Rough figures, taken from calculations and perturbed at random

Y2O3 (No. 206), vacancy-assisted diffusion of substitutional Ga on Y sites, bixbyite, triply negative by approximate HSE → energy barrier for three-dimensional migration 2.37 eV
NiSi (No. 62), vacancy-assisted diffusion of substitutional Au on Ni sites, orthorhombic by approximate r²SCAN → E_mig along [0 1 0] 2.45 eV